Machine-learning estimates, not calculations

Task: estimate the ML-estimated r²SCAN+rVV10 result for Fm-3m PtIn2(111) on F-43m CdSe(111)A (remark: this method failed a lab check: work of separation).
Answer: interface separation energy 0.97 J/m2

Q: What does ML-estimated r²SCAN+rVV10 give for P21/c LaVO4(010) on P-3m1 Pr2O3(0001)?
A: The interface separation energy is 1.1 J/m2.

Task: estimate the ML-estimated r²SCAN+rVV10 result for the tetragonal IrO2(110)/tetragonal NbRu(101) interface.
Answer: interface separation energy 4.55 J/m2

Q: What does ML-estimated r²SCAN+rVV10 give for the cubic Pd3Sn(111)/hexagonal Nb2GaC(0001) interface?
A: The interface separation energy is 4.14 J/m2.

Task: estimate the ML-estimated r²SCAN+rVV10 result for the hexagonal ScB2(10-11)/cubic InSb(110) interface (remark: this method failed a lab check: work of separation).
Answer: interface separation energy 1.44 J/m2

Task: estimate the ML-estimated r²SCAN+rVV10 result for the cubic NbN(100)/cubic TmNiSb(100) interface (remark: this method failed a lab check: work of separation).
Answer: interface separation energy 1.89 J/m2

Task: estimate the ML-estimated r²SCAN+rVV10 result for the trigonal Mg4Ta2O9(0001)/rhombohedral Bi2Te3(0001) interface.
Answer: interface separation energy 0.41 J/m2

Q: What does ML-estimated r²SCAN+rVV10 give for C2/m Pt3Si(10-1) on Pm-3m ZrRh3(110)?
A: The interface separation energy is 4.67 J/m2.

Task: estimate the ML-estimated r²SCAN+rVV10 result for the tetragonal CoGa3(001)/tetragonal InGaAs2(100) [zincblende (110)] interface (remark: this method failed a lab check: work of separation).
Answer: interface separation energy 1.54 J/m2

Q: What does ML-estimated r²SCAN+rVV10 give for the hexagonal PbI2(0001)/cubic AlAs(100) interface?
A: The interface separation energy is 0.29 J/m2.

Q: What does ML-estimated r²SCAN+rVV10 give for the monoclinic BiSe2(10-1)/SnSe(100) [Pnma] interface?
A: The interface separation energy is 0.44 J/m2.

Task: estimate the ML-estimated r²SCAN+rVV10 result for the orthorhombic Ru2Si(001)/cubic Co2FeAl(111) interface.
Answer: interface separation energy 4.19 J/m2